All values below are estimates from a machine-learned model of what the named method would give, not calculations or measurements. Some random noise has been added.

Entry for an interface between HfSi2 and SiGe(001) containing Nb at an interstitial site (remark: an idealized interface): ML-predicted r²SCAN dopant segregation energy (best interface site relative to the semiconductor interior, negative if the interface is preferred) = -2.53 eV.
Based on ML-predicted r²SCAN, the segregation energy per atom (most stable interface position minus a position inside the semiconductor) for N on the Ge sublattice at the interface that Ge(110) forms with ZrGe2 (remark: an idealized interface) is estimated at -2.30 eV.
The ML-predicted r²SCAN result for the dopant segregation energy of an interstitial Zr atom at the GdSi (FeB type)/Si(110) interface (remark: an idealized interface) is -3.6 eV.
The ML-predicted r²SCAN result for the interfacial segregation energy (energy at the preferred interface site, taking the semiconductor interior as zero) of a substitutional B atom at the interface that Si(001) forms with Y0.8Sr0.2O1.4 (remark: an idealized interface; a learned potential made the glass) is -0.5 eV.
The ML-predicted r²SCAN value of the segregation energy per dopant atom for Co at an interstitial site at the plane of contact between Lu and Si(001) (remark: an idealized interface) is -2.12 eV.
Checked the ML-predicted r²SCAN interface segregation energy for an extra Ta atom between lattice sites placed at the Y (hcp)-on-Si(111) interface (remark: an idealized interface) and got -1.5 eV.
According to ML-predicted r²SCAN, the segregation energy (best interface site versus semiconductor bulk, negative values favour pile-up) for interstitial Fe sitting between the ErSi (CrB type) film and the Ge(001) surface (remark: an idealized interface) equals about -2.4 eV.
Q: What is the ML-predicted r²SCAN interface segregation energy for N on a host lattice site at the boundary between SiGe(110) and a film of Lu (hcp) (remark: an idealized interface)? A: about -3.4 eV.
Checked the ML-predicted r²SCAN segregation energy for Se substituting for Si where RhSb meets Si(001) (remark: an idealized interface) and got about -2.17 eV.
For a system consisting of Hf at an interstitial site at the Ge(001) face beneath a layer of Al2Si2O7 (remark: an idealized interface; a learned potential made the glass), the ML-predicted r²SCAN segregation energy per dopant atom is -4.9 eV.
As for the TiAl/Si(111) heterointerface hosting one Zn atom in an interstitial position (remark: an idealized interface), the segregation energy with ML-predicted r²SCAN comes out at -1.98 eV.
For S occupying one Si site at the interface that SiGe3(001) forms with Dy0.6Hf0.4O1.7 (remark: an idealized interface; a learned potential made the glass), the interface segregation energy (referenced to the dopant inside the semiconductor, negative if the best interface site attracts it) at the ML-predicted r²SCAN level of theory is -2.7 eV.
According to ML-predicted r²SCAN, the interface segregation energy for the Al_i defect sitting between the WSi2 film and the Si(001) surface (remark: an idealized interface) equals about -1.91 eV.
Density functional theory with ML-predicted r²SCAN puts the segregation energy per dopant atom for the Mo interstitial at the interface between NbB and Si(001) (remark: an idealized interface) at -3.3 eV.
For the energy of segregation (dopant at the optimal interface site minus dopant in the semiconductor) for interstitial Pd at the plane of contact between Hf0.5Zr0.5O1.45N0.36 and Si(001) (remark: an idealized interface; a learned potential made the glass), the ML-predicted r²SCAN value is -0.4 eV.
If ML-predicted r²SCAN is used for Al at a site normally held by Si at the buried interface of Ni2Si-covered SiGe(110) (remark: an idealized interface), the resulting best-site segregation energy is about -0.91 eV.
Within the ML-predicted r²SCAN approximation, the segregation energy (dopant energy at the best interface site minus that inside the semiconductor) for the HfGe2 (C49)/Si(001) interface with a single Li interstitial (remark: an idealized interface) takes the value about -0.3 eV.
